| Crystal | Symmetry | Theory | Remark | Result |
|---|---|---|---|---|
| gallium uranium hydride (GaUH4) | P2_1/c | ML-PBEsol+U | - | electronic permittivity 13.7 |
| PdZn–c-BN (110) interface | - | ML-r²SCAN with HSE06 band edges | this method failed a lab check | electron barrier 2.39 eV |